Output of a DFT surrogate for materials that may not exist

Formula	Space group	Case	Method	Remark	Result
MgZnSe$_{2}$	Cm	Ce$_{Mg}$, at the defect's most favorable μ limit	ML-r2SCAN+rVV10 with HSE06 band edges	further charges may be stable	ΔH$_{f}$ (E$_{F}$ = E$_{VBM}$ + E$_{g}$/2) 1.16 eV
Cu$_{2}$CdGeTeSe$_{3}$	Cm	F$_{Se}$, at the defect's most favorable μ limit	ML-r2SCAN+rVV10 with HSE06 band edges	further charges may be stable	ΔH$_{f}$ (E$_{F}$ = E$_{VBM}$ + E$_{g}$/2) 1.37 eV
CdIn$_{2}$SnAs$_{4}$	I$\bar{4}$2m	Ti$_{Cd}$	an ML model of the study of a defect (r2SCAN+rVV10, against HSE06's band edges)	further charges may be stable	defect formation energy for a midgap Fermi level, minimized over the allowed atomic chemical potentials 1.17 eV
Y$_{2}$O$_{3}$	P2$_{1}$/c	Dy$_{Y}$, at the defect's most favorable μ limit	ML-r2SCAN with HSE06 band edges	further charges may be stable	ΔH$_{f}$ (E$_{F}$ = E$_{VBM}$ + E$_{g}$/2) 0.14 eV
YZnPO	R$\bar{3}$m	Zr$_{Y}$, at the defect's most favorable μ limit	ML-r2SCAN with HSE06 band edges	further charges may be stable	ΔH$_{f}$ (E$_{F}$ = E$_{VBM}$ + E$_{g}$/2) 0.93 eV
Sb$_{2}$S$_{3}$	C2/m	N$_{S}$, at the defect's most favorable μ limit	ML-r2SCAN+rVV10 with HSE06 band edges	further charges may be stable	ΔH$_{f}$ (E$_{F}$ = E$_{VBM}$ + E$_{g}$/2) 2.22 eV
FeAlO$_{3}$	P6$_{3}$/mmc	V$_{Fe}$, at the defect's most favorable μ limit	ML-r2SCAN with HSE06 band edges	further charges may be stable	ΔH$_{f}$ (E$_{F}$ = E$_{VBM}$ + E$_{g}$/2) 4.13 eV
MgWO$_{4}$·H$_{2}$O	P$\bar{1}$	H$_{i}$, at the defect's most favorable μ limit	ML-r2SCAN with HSE06 band edges	further charges may be stable	ΔH$_{f}$ (E$_{F}$ = E$_{VBM}$ + E$_{g}$/2) 0.77 eV
AuGaS$_{2}$	I$\bar{4}$2d	Ga$_{S}$, at the defect's most favorable μ limit	ML-r2SCAN+rVV10 with HSE06 band edges	further charges may be stable	ΔH$_{f}$ (E$_{F}$ = E$_{VBM}$ + E$_{g}$/2) 2.79 eV
Sb2Te2S	R3	Te vacancy, in the growth that favours it most	ML-r2SCAN+rVV10 with HSE06 band edges	further charges may be stable	ΔH$_{f}$ (E$_{F}$ = E$_{VBM}$ + E$_{g}$/2) 1.09 eV
AgZnInSe$_{3}$	Cm	Ti$_{In}$, at the defect's most favorable μ limit	ML-r2SCAN+rVV10 with HSE06 band edges	further charges may be stable	ΔH$_{f}$ (E$_{F}$ = E$_{VBM}$ + E$_{g}$/2) 1.05 eV
MgCd2O2S	Cmc21	Cr on Mg's site, in the growth that favours it most	ML-r2SCAN+rVV10 with HSE06 band edges	further charges may be stable	ΔH$_{f}$ (E$_{F}$ = E$_{VBM}$ + E$_{g}$/2) 0.06 eV